Estimated by a model fitted to DFT

estimated hybrid DFT (HSE06) predicts that a Zr atom occupying an Al lattice site adjacent to a C interstitial defect in theta-Al$_2$O$_3$ [No. 12] (remark: shallow levels aren't counted) has a (+1/0) CTL above the VBM of 3.75 eV.